Surrogate-model predictions for real and hypothetical materials (not first-principles results)

Q: What does ML-r2SCAN give for Bi/Nd site exchange in BiNd7O12 (C2/c) (charge: 0)?
A: The energy to exchange two nearby atoms is 0.4 eV.

Task: estimate the ML-r2SCAN result for Ca4SiP4 (P4_2/nmc).
Answer: mean electron mass 0.5 electron masses

Q: What does ML-r2SCAN give for ZrNi2Ga on GaP(001)?
A: The interface energy is 0.3 J/m².

Q: What does ML-r²SCAN+rVV10 give for a (21-30)-oriented surface of RbMgBr3 (P6_3/mmc)?
A: The surface energy is 0.2 J/m².